Estimated by a model fitted to DFT

{"formula": "h-boron nitride", "sg": "P63/mmc, hexagonal", "case": "F–Si complex (F_i–Si_B)", "xc": "ML-estimated HSE06", "pairing energy for neutral defects (isolated defects minus complex) [eV]": 4.57}
{"formula": "zincblende zinc(II) sulfide", "sg": "F-43m, cubic", "case": "Mn–Cl complex (Mn_i–Cl_S)", "xc": "surrogate HSE06", "pairing energy for Cl_S⁺ + Mn_i²⁺ ⇌ (Cl_S–Mn_i)³⁺ (isolated defects minus complex) [eV]": -0.95}
{"formula": "zincblende gallium monoarsenide", "sg": "F-43m, cubic", "case": "diffusion of the F_As-V_As complex, charge state +1", "xc": "ML-estimated r²SCAN", "migration barrier [eV]": 2.53}
{"formula": "baddeleyite (zirconium oxide)", "case": "K–Ga complex (K_i–Ga_Zr)", "xc": "surrogate HSE06", "pairing energy for Ga_Zr⁺ + K_i⁺ ⇌ (Ga_Zr–K_i)²⁺ (isolated defects minus complex) [eV]": 0.54}
{"formula": "rutile titanium(IV) oxide", "sg": "P42/mnm, tetragonal", "case": "Zr–Ba complex (Zr_Ti–Ba_Ti)", "xc": "ML-HSE06", "pairing energy for Ba_Ti²⁻ + Zr_Ti⁰ ⇌ (Ba_Ti–Zr_Ti)²⁻ (isolated defects minus complex) [eV]": -0.1}
{"formula": "diamond-cubic germanium", "case": "N–In complex (N_i–In_Ge)", "xc": "estimated HSE06", "pairing energy for In_Ge⁻ + N_i⁺ ⇌ (In_Ge–N_i)⁰ (isolated defects minus complex) [eV]": 0.75}
{"formula": "wurtzite gallium mononitride", "sg": "P63mc, hexagonal", "case": "Fe–Si complex (Fe_i–Si_Ga)", "xc": "ML-estimated HSE06", "pairing energy for Si_Ga⁺ + Fe_i⁰ ⇌ (Si_Ga–Fe_i)⁺ (isolated defects minus complex) [eV]": 0.06}
{"formula": "diamond cubic Si", "sg": "Fd-3m", "case": "Ag on Si's site next to Sb on Si's site", "xc": "ML-predicted HSE06", "remark": "shallow levels aren't counted", "(+/0) defect level above the top of the valence band [eV]": 0.35}
{"formula": "alpha-aluminium oxide", "sg": "R-3c, rhombohedral", "case": "Cu–Hf complex (Cu_i–Hf_Al)", "xc": "ML-HSE06", "remark": "shallow levels aren't counted", "(-/2-) defect level above the top of the valence band [eV]": 7.72}
{"formula": "zinc-blende SiGe", "sg": "F-43m", "case": "B on Si's site next to vanadium (V, which isn't a vacancy) on Ge's site, an ordered alloy", "xc": "ML-predicted HSE06", "pairing energy for B_Si⁻ + vanadium_Ge⁺ ⇌ (B_Si–vanadium_Ge)⁰ (isolated defects minus complex) [eV]": 0.39}
{"formula": "carbon (C)", "sg": "Fd-3m, cubic", "case": "defect pair of vanadium in an interstitial position and a substitutional Bi dopant", "xc": "estimated HSE06", "remark": "shallow levels aren't counted", "(0/-) defect level above the top of the valence band [eV]": 4.62}
{"formula": "rutile germanium oxide", "sg": "P42/mnm, tetragonal", "case": "Mn–Ca complex (Mn_Ge–Ca_Ge)", "xc": "estimated HSE06", "remark": "shallow levels aren't counted", "(+/0) defect level above the top of the valence band [eV]": 0.67}
{"formula": "α-quartz silicon(IV) oxide", "sg": "P3221, trigonal", "case": "migration of the S interstitial, charge state +1", "xc": "surrogate r²SCAN", "migration barrier [eV]": 0.79}
{"formula": "monoclinic HfO2", "sg": "P21/c", "case": "In on Hf's site next to interstitial N", "xc": "estimated HSE06", "pairing energy for In_Hf⁻ + N_i²⁺ ⇌ (In_Hf–N_i)⁺ (isolated defects minus complex) [eV]": 0.93}
{"formula": "wurtzite zinc monoxide", "case": "F–C complex (F_O–C_Zn)", "xc": "ML-estimated HSE06", "pairing energy for C_Zn⁰ + F_O⁺ ⇌ (C_Zn–F_O)⁺ (isolated defects minus complex) [eV]": 0.95}
{"formula": "bixbyite indium sesquioxide", "case": "Te–Cu complex (Te_O–Cu_In)", "xc": "surrogate HSE06", "pairing energy for E_F at midgap (isolated defects minus complex) [eV]": 3.21}
{"formula": "HfSiO4", "sg": "I41/amd", "case": "vacancy of Hf next to interstitial Mn", "xc": "estimated HSE06", "pairing energy for E_F at the VBM (isolated defects minus complex) [eV]": 1.79}
{"formula": "2H-molybdenum(IV) sulfide", "sg": "P63/mmc, hexagonal", "case": "Cr–P complex (Cr_i–P_S)", "xc": "ML-HSE06", "pairing energy for P_S⁻ + Cr_i²⁺ ⇌ (P_S–Cr_i)⁺ (isolated defects minus complex) [eV]": 1.19}
{"formula": "ZnTe", "sg": "F-43m", "case": "Si on Zn's site next to Y on Zn's site", "xc": "surrogate HSE06", "remark": "shallow levels aren't counted", "(3+/+) defect level below the bottom of the conduction band [eV]": 1.36}
{"formula": "4H-SiC", "sg": "P63mc", "case": "interstitial F next to interstitial N", "xc": "ML-predicted HSE06", "pairing energy for neutral defects (isolated defects minus complex) [eV]": 2.77}
{"formula": "CaF2", "sg": "Fm-3m", "case": "Zn on Ca's site next to interstitial Li", "xc": "ML-HSE06", "pairing energy for Zn_Ca⁺ + Li_i⁺ ⇌ (Zn_Ca–Li_i)²⁺ (isolated defects minus complex) [eV]": 0.11}
{"formula": "zincblende aluminium arsenide", "case": "Cr–Ge complex (Cr_i–Ge_Al)", "xc": "surrogate HSE06", "remark": "shallow levels aren't counted", "(2+/+) defect level above the top of the valence band [eV]": 0.92}
{"formula": "periclase (magnesium monoxide)", "case": "Sn–Cl complex (Sn_Mg–Cl_O)", "xc": "ML-HSE06", "remark": "shallow levels aren't counted", "(+/0) defect level above the top of the valence band [eV]": 5.82}
{"formula": "ceria (CeO2)", "sg": "Fm-3m", "case": "Mn on Ce's site next to a vacancy of Ce", "xc": "ML-estimated HSE06", "pairing energy for Mn_Ce²⁻ + V_Ce⁴⁻ ⇌ (Mn_Ce–V_Ce)⁶⁻ (isolated defects minus complex) [eV]": -0.73}